Output of a DFT surrogate for possibly hypothetical materials

| Formula | Symmetry | Case | Functional | Remark | Result |
|---|---|---|---|---|---|
| orthorhombic Ta₂PtH₂ | No. 72 | - | ML-r2SCAN meta-GGA | - | bulk modulus 233 GPa |
| Fe2CoNi5 | Pbam | (110) surface | ML-RPBE | - | adsorption energy of CO by RPBE -1.3 eV |
| orthorhombic Nb₅Sn | No. 65 | - | ML-r2SCAN meta-GGA | without LO-TO splitting | highest zone-center phonon frequency 240 cm-1 |
| amorphous P35Cu34Zr31 oxide | - | - | ML-r2SCAN meta-GGA | a learned potential made the glass | static dielectric constant 11 |
| trigonal Os₂TaAl | No. 164 | aluminum diffusion via vacancies, path: the easiest | ML-r²SCAN on a learned potential's paths | - | migration barrier 2.1 eV |
| nickel tin sulfide NiSnS3 | C2/m | Tm-on-Ni substitution, Δμ at the growth limit of lowest defect ΔHf | ML-r²SCAN+rVV10 with HSE06 band edges | further charges may be stable | formation energy with Fermi level in mid gap 1.3 eV |
| Fm-3m ZrC(100) on P42/mnm MgTa2O6(101) | - | - | ML-r²SCAN+rVV10 with HSE06 band edges | this method failed a lab check | electron barrier 0.9 eV |
| cubic Mn | No. 213 | dilute solid solution of tungsten | ML-r2SCAN meta-GGA | - | heat of solution from its element 0.6 eV |